| Crystal | Space group | Theory | Result |
|---|---|---|---|
| Ge1 N1 O2 | Pm | ML-HSE06 with spin-orbit coupling where it matters, averaged at 300 K, over all directions | avg. m_h* at the HSE06 level 3.1 m₀ |
| Cl6 Cr1 Na1 Pb1 | P-31c | ML-r2SCAN+U+rVV10 | effective mass of holes 2.7 m₀ |
| C5H10 | P21/c | ML-r2SCAN+rVV10 | effective mass of holes 3 m₀ |
| C8H11N3Ge6Mo | P-1 | ML-r2SCAN+rVV10 | effective mass of holes 5 m₀ |
| In1 S2 Y1 | Amm2 | ML-r2SCAN+rVV10 | effective mass of holes 0.22 m₀ |
| Ba3 Si2 | P4_32_12 | ML-HSE06 with spin-orbit coupling where it matters, averaged at 300 K, over all directions | avg. m_h* at the HSE06 level 1.6 m₀ |
| Ac6 Be1 H15 K1 Te3 | P2_1/m | ML-r²SCAN | effective mass of holes 1.1 m₀ |
| Ba1 F8 Hg2 Pb1 | C2 | ML-r²SCAN | effective mass of holes 5 m₀ |
| C28H30Ge4O2Ru2 | Cc | ML-r2SCAN+rVV10 | effective mass of holes 19 m₀ |
| Ga1 I3 In1 Tl1 | C2/c | ML-r2SCAN+rVV10 | effective mass of holes 0.4 m₀ |
| Mg5 Mn1 O8 V2 | Cm | ML-r2SCAN+U | effective mass of holes 9 m₀ |
| Mo1 S22 Si10 | P4/mmm | ML-r2SCAN+rVV10 | effective mass of holes 7 m₀ |